Estimated by a model fitted to DFT

| formula | method | work of separation per unit area [J/m2] |
|---|---|---|
| R-3m Ti5Al2C3(0001) on R-3m Pt3Te4(0001) | ML-predicted r2SCAN+rVV10 | 2.69 |
| Cu2WS4 (001)/GdScO3 (100) interface | ML-predicted r2SCAN+rVV10 | 0.4 |